Estimated by a model fitted to DFT

{"formula": "Pm-3m HfIr3(100) on P-3m1 CaCd2Sb2(0001)", "xc": "estimated r2SCAN+rVV10", "remark": "this method failed a lab check: work of separation", "work of separation [J/m²]": 2.8}
{"formula": "SrZn2As2 (10-11)/BaTe2 (112)", "xc": "estimated r2SCAN+rVV10", "work of separation [J/m²]": 0.5}
{"formula": "Pm-3m Pd3Sn(111) on R-3m CdCl2(0001)", "xc": "estimated r2SCAN+rVV10", "remark": "this method failed a lab check: work of separation", "work of separation [J/m²]": 0.4}
{"formula": "Ba2NF (01-12)/rhombohedral InSe (0001)", "xc": "estimated r2SCAN+rVV10", "work of separation [J/m²]": 0.4}
{"formula": "Rb2Te (110)/Zn2SnO4 (010) [spinel (110)]", "xc": "estimated r2SCAN+rVV10", "work of separation [J/m²]": 1}
{"formula": "Pt (100)/CsH (100)", "xc": "estimated r2SCAN+rVV10", "remark": "this method failed a lab check: work of separation", "work of separation [J/m²]": 2}
{"formula": "P-6m2 NbN(10-12) on Pm-3m Sc3InN(100)", "xc": "estimated r2SCAN+rVV10", "work of separation [J/m²]": 3.6}
{"formula": "Cu3Al (001)/Tb2O2Te (101)", "xc": "estimated r2SCAN+rVV10", "remark": "this method failed a lab check: work of separation", "work of separation [J/m²]": 1.2}
{"formula": "P6/mmm ScB2(11-20) on P-3m1 CaI2(0001)", "xc": "estimated r2SCAN+rVV10", "remark": "this method failed a lab check: work of separation", "work of separation [J/m²]": 0.3}
{"formula": "I-4 InPS4(100) on Pbcn AlTaO4(001)", "xc": "estimated r2SCAN+rVV10", "work of separation [J/m²]": 0.3}
{"formula": "Au (111)/TbAs (100)", "xc": "estimated r2SCAN+rVV10", "work of separation [J/m²]": 1.6}
{"formula": "Sr-terminated SrSnO3 (010) covered by Os (0001)", "xc": "estimated r2SCAN+rVV10", "remark": "this method failed a lab check: a work of adhesion's change between two substrates", "work of separation [J/m²]": 0.9}
{"formula": "Nb5Ge3 (110)/Cr2AlC (0001)", "xc": "estimated r2SCAN+rVV10", "work of separation [J/m²]": 5}
{"formula": "polar orthorhombic hafnia-structured HfO2 (210) covered by Sn (100)", "xc": "estimated r2SCAN+rVV10", "remark": "this method failed a lab check: a work of adhesion's change between two substrates", "work of separation [J/m²]": 0.8}
{"formula": "P6222 NbGe2(10-11) on P63/m Nb3Te4(10-10)", "xc": "estimated r2SCAN+rVV10", "work of separation [J/m²]": 1.4}
{"formula": "AuZn (110)/tetragonal HfO2 (100)", "xc": "estimated r2SCAN+rVV10", "remark": "this method failed a lab check: work of separation", "work of separation [J/m²]": 1.2}